## ThP2O7 (Cmcm), Nb at the Th position (Nb_Th), at the allowed chemical potentials that minimize its formation energy
ML-r2SCAN with HSE06 band edges results
remark: further charges may be stable
defect formation energy E^f for a mid-gap Fermi level: 2.1 eV

## PdCoO2/CdTe(001)
ML-r2SCAN results
specific interfacial energy: -1.3 J/m2

## K2(ClO4)Cl (P4/nmm)
ML-TASK results
estimated electronic band gap: 4.3 eV

## W6B2Se6S9 (P31m)
ML-r2SCAN+rVV10 results
hole effective mass: 1.0 m_0

## ordered La2Si1.5Ge1.5Au (P-1)
ML-r2SCAN results
bulk modulus K: 83 GPa

## NbTe4(100)/Rb2PtS2(011) stack
ML-r2SCAN+rVV10 with HSE06 band edges results
remark: this method failed a lab check
n-type Schottky barrier: 1.9 eV

## Ti8NbSi15O47N (Pmn21)
ML-r2SCAN+D4 results
remark: without LO-TO splitting
highest Γ-point phonon frequency: 1255 cm^-1

## Sr2SnS4 (P42/ncm), (001)-oriented surface, from the bulk band edges
ML-HSE06 results
valence band maximum below the vacuum level: 5.3 eV